Surrogate-model predictions

When the hexagonal CuS(0001)/tetragonal NbAs(101) interface is calculated with estimated r2SCAN+rVV10, the interface separation energy is 2.56 J/m^2.